{"compound": "LiO", "space_group": "I41/a", "method": "ML-r2SCAN", "birefringence": 0.19}
{"compound": "Br5 Cs2 In1 O1", "space_group": "P3̄", "method": "ML-HSE06", "birefringence": 0.04}
{"compound": "Ir1 O6 Ru1 Sr2", "space_group": "R3̄", "method": "ML-HSE06, of the electrons alone, at long wavelengths", "birefringence": 0.17}
{"compound": "Hg1 Sc2 Se4", "space_group": "I4̄", "method": "ML-r2SCAN", "birefringence": 0.04}
{"compound": "Al1 Ga1 Gd2 O6", "space_group": "P222", "method": "ML-r2SCAN", "birefringence": 0.02}
{"compound": "Nd4TeSe5", "space_group": "I-4", "method": "ML-r2SCAN and r2SCAN+rVV10", "birefringence": 0.04}
{"compound": "C4 F1 Na5 O16 Tm4", "space_group": "I4̄", "method": "ML-r2SCAN", "birefringence": 0.03}
{"compound": "S3 Tm2", "space_group": "P6̄2m", "method": "ML-r2SCAN", "birefringence": 0.05}
{"compound": "Ba2 Ge8 Mo3 O28 Ti1", "space_group": "R3̄", "method": "ML-r2SCAN+U and HSE06", "birefringence": 0.05}
{"compound": "O21 Ra5 Tm8 Zn4", "space_group": "P1", "method": "ML-r2SCAN", "birefringence": 0.02}
{"compound": "Ba2 Cr1 Nb1 O6", "space_group": "P6₃/mmc", "method": "ML-PBEsol+U, on the structure from r2SCAN, of the electrons alone, at long wavelengths", "birefringence": 0.06}
{"compound": "Ba2 O8 Sr1 V2", "space_group": "R3m", "method": "ML-HSE06", "birefringence": 0.02}